Estimates from a network trained on simulations for materials that may not exist.

| Formula | Symmetry | Functional | ΔE to next VB (same spin) [eV] |
|---|---|---|---|
| tetragonal Sr2MnF6 | P4_2/mnm | ML-r2SCAN+U | 0.01 |